# Estimates from a network trained on simulations for possibly hypothetical materials (not simulated directly)

[ML-r²SCAN with HSE06 band edges] Sr8Cr7MoO32 (space group P1, no. 1), cobalt-on-strontium substitution, in the growth that favours it most (remark: further charges may be stable): formation energy with Fermi level in mid gap = 1.5 eV
[ML-r²SCAN] MgScInTe4 (space group Imma, no. 74): hole mass = 0.6 m_e
[ML-r²SCAN] Zn2AlAsSe2 (space group Imm2, no. 44): electronic permittivity by r2SCAN = 7.0
[ML-r²SCAN] Sr2BiAlS5 (space group Cmc21): mean electron effective mass = 0.6 m_e
[ML-r²SCAN+U] CrMoO6(1 0 0) surface (space group P21/m, no. 11), from the bulk band edges: ionization energy = 8.8 eV
[ML-HSE06] FrCeAuSe3 (space group Cmcm), Al on Fr's site (remark: further charges may be stable): transition level above valence band (+1/0) = 1.0 eV
[ML-r²SCAN] amorphous SiO2/HfO2 with an oxide layer of 75% Dy and 25% Nd (remark: a learned potential made the glass; this method failed a lab check; the HfO2 is largely crystalline): threshold shift = -0.44 V
[ML-r²SCAN] V3Cr2Rh (space group P4/mmm): plasma frequency = 3.6 eV
[ML-G0W0 with spin-orbit coupling] In8Si4Se17S3 (space group P2, no. 3): predicted band gap = 2.3 eV
[ML-r²SCAN+rVV10] cubic TaC (100) on an orthorhombic Ni2Ge (101) substrate (remark: this method failed a lab check): work of separation = 2.7 J/m²
[ML-r²SCAN] HfO2/largely disordered LuMo interface (remark: a learned potential made the glass): unrelaxed work of separation = 4.2 J/m²
[ML-r²SCAN+D3] Sb34S66 glass (remark: a learned potential made the glass): formation energy = -0.2 eV/atom
[ML-r²SCAN+U] SrCu2Si2O7 (space group Pnma, no. 62): formation energy = -2.4 eV/atom
[ML-r²SCAN+D3] As26Te74 glass (remark: a learned potential made the glass): predicted gap without tail states = 0.9 eV
[ML-r²SCAN] Hf10Zr3Nb6N16 (space group P-4m2, no. 115): plasma frequency = 4.6 eV
[ML-r²SCAN] Mg7Zr13Si14Tc2Ni28 (space group P63mc): formation energy = -0.7 eV/atom
[ML-r²SCAN] SrCu2(ScO3)2 (space group P21/c) (remark: without LO-TO splitting): highest zone-center phonon frequency = 658 cm-1
[ML-r²SCAN] Zr2Si (space group I4/mmm, no. 139): phonon-limited resistivity at 300 K = 27 μΩ cm
[ML-r²SCAN+rVV10] Na(110) on In2O3(11−20) (corundum structure) (remark: this method failed a lab check): work of separation = 1.5 J/m²
[ML-r²SCAN+rVV10 with HSE06 band edges] orthorhombic LiC (101) with a tetragonal CuAlTe2 (001) overlayer, coincidence cell 2: valence offset (film less substrate) = 0.9 eV
[ML-r²SCAN with HSE06's shift] amorphous V69Ta31 oxide (remark: a learned potential made the glass; this method failed a lab check): predicted Tauc gap = 4.0 eV
[ML-r²SCAN] Sr2Pd2Zn (space group C2/m, no. 12): predicted band gap = 0.0 eV
[ML-r²SCAN+rVV10] BaInAs (space group P3m1, no. 156): predicted band gap = 0.5 eV
[ML-HSE06] C13H12ClPO3S (space group P-1, no. 2): predicted band gap = 4.4 eV